Machine-learned estimates follow: all values approximate what the named method would give, and none is a calculation or measurement. Some random noise has been added.

Based on estimated HSE, the complex binding energy (> 0 is attractive) for neutral pair from neutral constituents for the complex formed by a hydrogen-on-oxygen substitution and a carbon-on-oxygen substitution in bromellite (BeO) is estimated at 0.2 eV.
What does estimated HSE give for the Eb (positive if bound) for neutral defects of the (S_O–Fe_Sn) defect complex in tetragonal SnO? 0.6 eV.
For the association energy for neutral pair from neutral constituents (positive means attraction) of Zn_i–Br_O in ordered Hf0.5Zr0.5O2 (Pc, an ordered alloy), estimated HSE yields about -0.4 eV.
For a pair made of P-site F and Ga-site La in GaP (gallium phosphide), estimated HSE gives the binding energy Eb (neutral pair from neutral constituents, positive if bound) as 1.4 eV.
Using estimated HSE, we find that the pairing energy (positive = bound) for neutral defects for S on N's site next to Y on Al's site in wurtzite AlN (P63mc) is 0.56 eV.
Modelling Ca on Ge's site next to Cl on O's site in rutile GeO2 (P42/mnm) with estimated HSE, one finds that the complex binding energy (energy cost of separating the pair) for neutral pair from neutral constituents is 3.6 eV.
Estimated E_bind for neutral pair from neutral constituents (> 0 is attractive) for Cl on O's site next to interstitial C in alpha-quartz GeO2 (P3121) (estimated HSE): about 1.1 eV.
For a system consisting of Ni_{i}-Br_{O} in magnesia (MgO), the estimated HSE pairing energy for neutral defects (positive means attraction) is 0.6 eV.
For reference, the estimated HSE E_bind (energy cost of separating the pair) for neutral pair from neutral constituents for the In(Zn)–Li(Zn) complex in zinc oxide (ZnO) is 3.3 eV.
The binding energy (neutral defects, > 0 is attractive) for the Bi-Cr pair (Bi_Zr–Cr_i) in monoclinic ZrO2 (No. 14), according to estimated HSE, is 1.5 eV.
The estimated HSE functional places the binding energy (positive if they attract) (between neutral defects) for the N(O)–W(i) complex in A-lanthana at 3.9 eV.
We report the estimated HSE binding energy (positive if they attract) (between neutral defects) for the Bi–P complex (Bi_As–P_As) in gallium arsenide (GaAs) as 0.78 eV.
Within estimated HSE, the pairing energy for neutral defects (> 0 is attractive) for a nearest-neighbor C_O–Co_Ga pair in beta-gallium(III) oxide (C2/m, monoclinic) comes to -0.03 eV.
The value we adopt for the estimated HSE binding energy (energy cost of separating the pair) for neutral defects of a nearest-neighbor Cd_Ga–Fe_i pair in zinc blende GaAs is 1.1 eV.
With the estimated HSE functional, the binding energy (positive if they attract) (between neutral defects) for a lanthanum substitutional on titanium paired with a barium substitutional on strontium in antiferrodistortive TiSrO3 works out to about -0.11 eV.
